orthorhombic Al5As3Te3 (space group Pmm2), (121) surface by ML-r²SCAN+rVV10 → surface energy σ 0.72 J/m²